These calculated values have been blurred a little, so none is exact

m-HfO<sub>2</sub>, Ba on the Hf site complexed with Y on the Hf site by approximate HSE06 hybrid DFT (remark: Ba_Hf–Y_Hf(0) has rearranged away from the named sites; the host may rearrange around Ba_Hf–Y_Hf(0); the host may rearrange around Ba_Hf(0)) => complex binding energy (neutral pair from neutral constituents, isolated defects minus complex) 0.27 eV